Rough figures, taken from calculations and perturbed at random

* MgO [Fm-3m], nearest-neighbour configuration of a vacancy left by a missing Mg atom and the V_Mg defect: approximate HSE06 (remark: v_Mg–v_Mg(0) can rearrange into a lower defect; the host may rearrange around v_Mg–v_Mg(0)) binding energy (positive if they attract) (v_Mg(0) + v_Mg(0) → v_Mg–v_Mg(0)) 1.18 eV
* monoclinic ZrO2, Ge on Zr's site next to a vacancy of O: approximate HSE06 pair binding energy (Ge_Zr(-2) + v_O(+2) → Ge_Zr–v_O(0)) 2.23 eV